These calculated values have been blurred a little, so none is exact

diamond cubic Si, nearest-neighbor pair of Zn substituting for Si and Ge replacing a Si atom; approximate HSE06; binding energy (positive if they attract) (between neutral defects): -0.22 eV
m-HfO2, Ca on the Hf site paired with Ca on the Hf site; approximate HSE06 (remark: the host may rearrange around Ca_Hf–Ca_Hf(-1); the host may rearrange around Ca_Hf(0)); binding energy for Ca_Hf(-1) + Ca_Hf(0) → Ca_Hf–Ca_Hf(-1): 1.18 eV
wurtzite GaN, Li_Ga-Li_i complex; approximate HSE06; energy released by the reaction Li_Ga(0) + Li_i(+1) → Li_Ga–Li_i(+1): 0.73 eV
4H-SiC, first-neighbour pair formed by substitutional P on the C site and an extra N atom between lattice sites; approximate HSE06 (remark: N_i can rearrange into a lower defect); binding energy of the +2 complex: -0.92 eV
InGaZnO4 (P2/m), vacant O site immediately neighbouring the Al-on-Ga substitution, an ordered alloy; approximate HSE06; binding energy (positive if they attract) (Fermi level at the conduction band's bottom): 0.31 eV
β-Ga2O3 (C2/m), Hf substituting for Ga next to Zn replacing a Ga atom; approximate HSE06; binding energy, neutral complex from neutral partners: 3.41 eV